| Formula | Space group | Case | Functional | Remark | Result |
|---|---|---|---|---|---|
| orthorhombic Rb₂KGaBi₂ | Ibam, #72 | Kᵢ | ML-DFT-HSE06 | further charges may be stable | charge-state transition level (+1/0) referenced to the VBM 0.65 eV |
| SrCaI2Br2O8 | P-1 | - | ML-HSE06, on the structure from r²SCAN+U | - | ε_inf 3.22 |
| La3Sc2Ga3Ni8Ge9 | I-42m | - | ML-DFT-r2SCAN | - | shear elastic modulus 63 GPa |
| hexagonal BaGeSi₃O₉ | P6̄c2, #188 | As(O), growth conditions giving the lowest defect formation energy | ML-r²SCAN with HSE06 band edges | further charges may be stable | defect formation energy with E_F halfway between the VBM and CBM 4.13 eV |